Dy6SbSe5 (space group C2/m); ML-r2SCAN; bulk resistivity at room temperature: 38 μΩ-cm
Hg2In8Mn2Y6Te17 (space group Amm2); ML-r2SCAN+rVV10; intraband plasma frequency: 1.2 eV
NaSiON (space group Pca21); ML-r2SCAN; hole effective mass mh*: 3.1 m_e
dititanium monoxide (space group P-3m1), diffusion of interstitial O, path: the easiest; ML-r2SCAN on a learned potential's paths; activation barrier for hopping: 1.9 eV
amorphous In-Sn-Ga-Si-O (cation ratio In:Sn:Ga:Si = 40:33:17:10); ML-r2SCAN (remark: a learned potential made the glass); ε(0): 14
Pnnm FeSe2(001) on Pm-3m KHgF3(110); ML-r2SCAN+rVV10 (remark: this method failed a lab check); work of separation: 1.3 J m⁻²
Zn3Ca2H10S4O6 (space group P4mm); ML-r2SCAN; lattice contribution to the thermal conductivity at 300 K (directional average, single isotope per element, r2SCAN + BTE): 2.1 W m-1 K-1
IrMn2V (space group Immm); ML-r2SCAN; shear modulus μ: 92 GPa
amorphous (Zr0.75Hf0.14Si0.11)O2; ML-r2SCAN with HSE06's shift (remark: a learned potential made the glass; this method failed a lab check); estimated optical band gap Eg from the Tauc plot: 5.2 eV
potassium magnesium trifluoride (space group Pm-3m), Ni(Mg) defect; ML-HSE06 (remark: further charges may be stable); ε(+/0) − Ev: 1.8 eV
GaAs–ZnxCd1−xS (x = 0.4375) heterointerface, (001) orientation, at the in-plane lattice constant of GaAs; ML-HSE06+SOC (remark: this method failed a lab check); valence band step from the second layer to the first layer: 1.5 eV
ZrH in contact with AlN(000-1); ML-r2SCAN with HSE06 band edges (remark: this method failed a lab check); n-SBH: 2.0 eV
In0.1875Al0.8125As0.1875Sb0.8125–AlAs heterointerface, (001) orientation, at the in-plane lattice constant of GaSb; ML-HSE06+SOC (remark: this method failed a lab check); valence band step from the second layer to the first layer: 0.4 eV
Ni3Au/a-HfO2 interface; ML-r2SCAN (remark: a learned potential made the glass); rigid work of separation: 1.3 J m⁻²
amorphous germanium-silicon-selenium-sulfur (42 at.% Ge, 13 at.% Si, 24 at.% Se and 21 at.% S); an ML model of a learned potential; dens.: 3.7 g/cm3
amorphous K-Zn-Hf-O (cation ratio K:Zn:Hf = 60:23:17); ML-r2SCAN+rVV10 (remark: a learned potential made the glass); dens.: 4.7 g/cm3
Mg16OSe8S7 (space group I-42m), Ir(Mg) defect; an ML model of the study of a defect (r2SCAN, against HSE06's band edges) (remark: further charges may be stable); formation energy of the defect with the Fermi level at mid-gap, under growth conditions that favour it: 2.6 eV
Nd4Ga2O9 (space group P21/c), (20-1) surface; ML-r2SCAN (remark: 4f levels left out); ionization potential (IP): 5.3 eV
(110) RhPb15Se32 surface (space group I4); ML-r2SCAN; specific surface energy: 0.3 J m⁻²
Ni3Se2(10-11) on top of cubic HfO2(111); ML-r2SCAN+rVV10 (remark: this method failed a lab check); work of separation: 0.6 J m⁻²
(0001) Ta4Sr2Ra3O15 surface (space group P-3m1); ML-r2SCAN; ionization potential (IP): 4.9 eV
Hg9Re3Mg25S37 (space group P1), V(S)⁰ defect, under sulfur-rich conditions; ML-r2SCAN+rVV10; defect formation enthalpy ΔHf: 2.3 eV
Rh2GaK3O6 (space group C2/m); ML-r2SCAN; estimated band-gap energy: 2.2 eV
Ag5Pd6Nb (space group Cmmm); ML-r2SCAN; intraband plasma frequency: 3.9 eV